Estimates, from a fitted model

Columns: ML-estimated highest phonon frequency [cm^-1]; ML-estimated Debye temperature [K]
Sr₂Co₀.₉₇Se₀.₈₉O₅.₄S₀.₆: 1008 335
Gd0.99Eu0.01H3O3: 3459 392
Mg₀.₅Sr₀.₅CoO₂.₅: 679 409
tetragonal In₂HoClO₄ (P4/mmm): 657 333
VLiOBr₄: 795 164
Fe₃Sm₃B₂As₃O₆: 933 329
Ca₃Li₂O₄: 554 638
LiF₀.₆₈Cl₀.₃₂: 337 564
Cl₃PO₄: 1187 198
Br₆O₁₄PbW₂Y₆: 831 275
AgNb₂S₁₀F: 607 238
FeAgH₂CO₅: 2607 344
FeRb₂H₂Cl₅S: 1286 185
trigonal Mn₃Si₂Se₆ (P3̄1c): 525 198
Pr₅Ga₂.₉Al₀.₁: 180 198
SrSi₂Ge₂O₆F₂: 1004 374
PdSi₂: 360 353
Cd₀.₁₈Ca₂.₈₂AsBr₃: 219 254
monoclinic NdTaO₃.₉S₀.₁ (C2/c): 819 394
VLaSrO₅: 864 383
Ge₀.₉₆In₀.₀₄: 292 325
SrAl4Cu3C3O16: 1470 595
Ge₄Te₂.₉₇S₀.₀₃Se: 180 211
Ce₃P₂: 254 249
NbGe₃HO₉: 1636 405
Be₇RbGe₃As₉: 551 364
Cd₂Re₁.₉Tc₀.₁O₇: 733 410
MgSeS₃: 455 278
Mg2CO4: 1534 687
EuO₂: 522 386
CoLiH₄SO₆F: 2911 442
Te₀.₉₂S₀.₀₈: 215 150